Q: What does ML-r2SCAN+rVV10 give for Sb(0001) on VSi2(0001) (C40 structure) (remark: this method failed a lab check)?
A: The work of separation is 1.04 J/m².

Q: What does ML-r2SCAN+rVV10 give for a film of Zn(0001) on β-YF3-type YF3(001) (remark: this method failed a lab check)?
A: The work of separation is 0.44 J/m².

Task: estimate the ML-r2SCAN+rVV10 result for a film of La(111) on Ti-ended 211 MAX-type Ti2SnC(0001) (remark: this method failed a lab check).
Answer: work of separation 2.85 J/m²

Q: What does ML-r2SCAN+rVV10 give for a film of Pb(001) on monoclinic tungsten trioxide-type WO3(010) (remark: this method failed a lab check)?
A: The work of separation is 0.55 J/m².

Task: estimate the ML-r2SCAN+rVV10 result for a film of Mg(0001) on rutile-type SnO2(100) (remark: this method failed a lab check).
Answer: work of separation 3.33 J/m²

Q: What does ML-r2SCAN+rVV10 give for Cu(111) on Pt2Si(101) (ThH2 structure) (remark: this method failed a lab check)?
A: The work of separation is 2.87 J/m².

Q: What does ML-r2SCAN+rVV10 give for a film of Ru(0001) on Pb-ended tetragonal perovskite-type PbTiO3(100) (remark: this method failed a lab check)?
A: The work of separation is 1.15 J/m².

Task: estimate the ML-r2SCAN+rVV10 result for a film of TiAl(101) on X1 oxyorthosilicate-type La2SiO5(100) (remark: this method failed a lab check).
Answer: work of separation 1.28 J/m²

Q: What does ML-r2SCAN+rVV10 give for a film of W(110) on scheelite-type CaWO4(112) (remark: this method failed a lab check)?
A: The work of separation is 1.21 J/m².

Q: What does ML-r2SCAN+rVV10 give for a film of Zr(0001) on rock salt-type NbC(110) (remark: this method failed a lab check)?
A: The work of separation is 5.09 J/m².

Q: What does ML-r2SCAN+rVV10 give for a film of Au(001) on Al-ended 211 MAX-type Ti2AlC(0001) (remark: this method failed a lab check)?
A: The work of separation is 3.21 J/m².

Task: estimate the ML-r2SCAN+rVV10 result for a film of Ir(111) on Re-ended rhenium diboride-type ReB2(0001) (remark: this method failed a lab check).
Answer: work of separation 5.86 J/m²

Task: estimate the ML-r2SCAN+rVV10 result for a film of Pt(111) on FeB-type TiSi(001) (remark: this method failed a lab check).
Answer: work of separation 4.61 J/m²

Task: estimate the ML-r2SCAN+rVV10 result for NiAl(110) on CuAlO2(01−12) (delafossite structure) (remark: this method failed a lab check).
Answer: work of separation 1.16 J/m²

Q: What does ML-r2SCAN+rVV10 give for a film of Fe(110) on Ga2O3(11−20) (corundum type) (remark: this method failed a lab check)?
A: The work of separation is 2.26 J/m².

Task: estimate the ML-r2SCAN+rVV10 result for Sr(001) on V-ended SrVO3(001) (cubic perovskite structure) (remark: this method failed a lab check).
Answer: work of separation 2.51 J/m²

Q: What does ML-r2SCAN+rVV10 give for Ce(111) on SrF2(110) (fluorite structure) (remark: this method failed a lab check)?
A: The work of separation is 0.73 J/m².

Q: What does ML-r2SCAN+rVV10 give for a film of Pt(001) on cubic perovskite-type SrVO3(110) (remark: this method failed a lab check)?
A: The work of separation is 1.41 J/m².

Task: estimate the ML-r2SCAN+rVV10 result for a film of Tl(0001) on fluorite-type BaF2(111) (remark: this method failed a lab check).
Answer: work of separation 0.31 J/m²

Q: What does ML-r2SCAN+rVV10 give for a film of V(110) on calcium hexaboride-type LaB6(111) (remark: this method failed a lab check)?
A: The work of separation is 3.55 J/m².

Q: What does ML-r2SCAN+rVV10 give for a film of Pb(111) on lithium metasilicate-type Li2SiO3(100) (remark: this method failed a lab check)?
A: The work of separation is 0.30 J/m².

Q: What does ML-r2SCAN+rVV10 give for a film of Pd(111) on Mo-ended A15-type Mo3Si(001) (remark: this method failed a lab check)?
A: The work of separation is 4.35 J/m².

Task: estimate the ML-r2SCAN+rVV10 result for a film of Cd(0001) on MoSi-ended A15-type Mo3Si(001) (remark: this method failed a lab check).
Answer: work of separation 2.11 J/m²

Task: estimate the ML-r2SCAN+rVV10 result for a film of Na(110) on wolframite-type MgWO4(010) (remark: this method failed a lab check).
Answer: work of separation 0.57 J/m²